Rough figures, taken from calculations and perturbed at random

beta-Si3N4, Al on Si's site next to a vacancy of N; approximate HSE06; defect-pair binding energy for Al_Si(-1) + v_N(+3) → Al_Si–v_N(+2) 2.25 eV
monoclinic HfO2, substitutional indium on the hafnium sublattice paired with a Mg_Hf substitution; approximate HSE06 (remark: the host may rearrange around In_Hf–Mg_Hf(0); the host may rearrange around Mg_Hf(+1)); stabilization energy of the pair in In_Hf(-1) + Mg_Hf(+1) → In_Hf–Mg_Hf(0) 0.78 eV
bulk 2H-MoS2, Se on S's site next to a vacancy of S; approximate HSE06; neutral complex dissociation energy 0.08 eV
α-quartz GeO2 in P3121, H atom at an interstitial site beside a H atom at an interstitial site; approximate HSE06 (remark: the host may rearrange around H_i(-1)); binding energy (positive if they attract) (H_i(-1) + H_i(+1) → H_i–H_i(0)) 1.9 eV
alpha-Ge, single Ga atom replacing Ge adjacent to N at a site normally held by Ge; approximate HSE06; fixed-charge binding energy (q = -1) 0.65 eV
C in Fd-3m, P at a site normally held by C with a single Si atom replacing C as its nearest neighbour; approximate HSE06; binding energy (positive if they attract) (P_C(+1) + Si_C(0) → P_C–Si_C(+1)) -1.62 eV
litharge-type SnO, single Y atom replacing Sn adjacent to substitutional Y on the Sn site; approximate HSE06; reaction energy gain for Y_Sn(+1) + Y_Sn(+1) + 2 e⁻ → Y_Sn–Y_Sn(0) 0.75 eV
alpha-Al2O3 in R-3c, Ge on the Al site beside C at an O site; approximate HSE06 (remark: C_O–Ge_Al(+5) may not be converged; C_O(+4) may not be converged); energy released by the reaction C_O(+4) + Ge_Al(+1) → C_O–Ge_Al(+5) -2.01 eV
4H-SiC, As_Si-Sc_Si pair; approximate HSE06; E_B (neutral) 2.69 eV
wurtzite GaN in P63mc, O on N's site next to Zn on Ga's site; approximate HSE06; binding energy of the neutral pair 3.68 eV
orthorhombic Si2N2O, complex of a B_Si substitution and a H atom at an interstitial site; approximate HSE06 (remark: B_Si–H_i(-2) is lower with its parts further apart); energy gain upon B_Si(-1) + H_i(-1) → B_Si–H_i(-2) -0.47 eV
m-ZrO2, one Ca atom in place of a host Zr atom immediately neighbouring Al on the Zr sublattice; approximate HSE06 (remark: the host may rearrange around Al_Zr–Ca_Zr(+1); a lower state of Al_Zr–Ca_Zr(+1) may be missing; the host may rearrange around Al_Zr(+1); the host may rearrange around Ca_Zr(0)); binding energy when E_F lies at the host's own trapped hole's level 1.17 eV
α-quartz SiO2, S_O-O_i pair; approximate HSE06; binding energy at E_F = mid-gap 2.95 eV
zinc-blende SiGe, Ga_Si-F_i pair, an ordered alloy; approximate HSE06 (remark: Ga_Si–F_i can rearrange into a lower defect; F_i can rearrange into a lower defect); fixed-charge binding energy for Ga_Si(-1) + F_i(-1) → Ga_Si–F_i(-2) -0.34 eV
bixbyite In2O3 in Ia-3, Ge on the In sublattice and the C_O substitutional defect on neighbouring sites; approximate HSE06 (remark: the host may rearrange around C_O–Ge_In(+5); C_O–Ge_In(+5) may not be converged; the host may rearrange around C_O(+4)); binding energy (positive if they attract) (C_O(+4) + Ge_In(+1) → C_O–Ge_In(+5)) -0.53 eV
rutile SnO2, one Sb atom in place of a host Sn atom and Sb substituting for Sn on neighbouring sites; approximate HSE06; pair binding energy for a Fermi level at the valence band's top -0.28 eV